formula	space group	functional	result
Au1 Cu1 La2 Mg4	Amm2	ML-DFT-r2SCAN	Re(ε) at 633 nm -11.5
Ba1 Ge5	Immm	ML-DFT-r2SCAN	ε2^inter(0.5 eV) 29.1
Cu1 Ir3 Pd4	C2/m	ML-DFT-r2SCAN	ωp,min 3.60 eV
CaMgCoH6	F-43m	ML-DFT-r2SCAN	R(633 nm) 12.4 %
Ga1 Y2 Zn16	R3m	ML-DFT-r2SCAN	width of the hyperbolic frequency range 0.000 eV
In1 Sn2 V9	P4/mmm	ML-DFT-r2SCAN	abs(P(EF)) 0.2 %
Al1 Ru2	P6/mmm	ML-DFT-r2SCAN	transverse elastic wave velocity vt 3.26 km/s
C26H20B2F8N8Pd	P-1	ML-r²SCAN+rVV10	volume per atom 9.93 Å³ per atom